These calculated values have been blurred a little, so none is exact.

Approximate HSE06 predicts the binding energy (positive if they attract) (between neutral defects) for substitutional Al on the Ga site next to substitutional Hf on the Ga site in β-Ga$_2$O$_3$ (C2/m) to be about 0.46 eV.
If approximate HSE06 is used for a substitutional Si dopant next to a single vacancy in cubic diamond (C), the resulting transition level below conduction band (+1/0) is 4.30 eV.
Approximate r2SCAN activation energy of diffusion for vacancy-mediated Co diffusion on the Ru sublattice in Ru (P6$_3$/mmc, hcp): about 5.15 eV.
Note on Cl diffusing interstitially in TiO$_2$ (P4$_2$/mnm, rutile, 1+ charge state): upper bound on the migration barrier (in all three dimensions) with approximate r2SCAN is 1.30 eV.
For Al in place of Ge or Si at the interface of Ge on Si(110) (1.59×10¹⁴ per cm²), the energy relative to the main interface site (in place of Si, in the first atomic layer of Si) at the approximate r2SCAN level of theory is about 0.30 eV.
If you need the binding energy (positive if they attract) (Ge_Zr(+1) + Sr_Zr(0) → Ge_Zr–Sr_Zr(+1)) for substitutional Ge on the Zr site next to substitutional Sr on the Zr site in monoclinic ZrO$_2$ (P2$_1$/c) (remark: the host may rearrange around Ge_Zr–Sr_Zr(+1); a lower state of Ge_Zr–Sr_Zr(+1) may be missing; the host may rearrange around Sr_Zr(0)), approximate HSE06 gives 0.92 eV.
Entry for the a-HfO$_2$–PtTa interface (remark: a learned potential made the glass): approximate r2SCAN unrelaxed work of separation = 3.02 J/m².
Result for Co diffusing interstitially in ZnS (F$\bar{4}$3m, zinc-blende, 1+ charge state, unpaired electrons: 2), approximate HSE06 level, migration barrier (in all three dimensions): about 0.6 eV.
Approximate HSE06+SOC predicts the electron barrier from the first layer into the second for the Cd$_{0.6875}$Mg$_{0.3125}$Se$_{0.9375}$Te$_{0.0625}$/Hg$_{0.4375}$Cd$_{0.5625}$Se heterojunction, pseudomorphic on MgSe$_{0.6875}$Te$_{0.3125}$(110) to be -0.74 eV.
Next is substitutional N on the O site next to substitutional Si on the Hf site in HfO$_2$ (Pca2$_1$) (remark: N_O–Si_Hf(-6) may not be converged; some electrons of N_O–Si_Hf(-6) may be the host's own), where approximate HSE06 puts the metastable transition level below conduction band (-5/-6) at about 1.08 eV.
Approximate r2SCAN predicts the migration barrier (in all three dimensions) for Sb diffusing interstitially in BeO (P6$_3$mc, wurtzite, 3+ charge state) (remark: In r2SCAN a form with the displaced host atom further from the guest, or the host further rearranged, lies up to 0.1 eV below the lowest compact form) to be 2.51 eV.
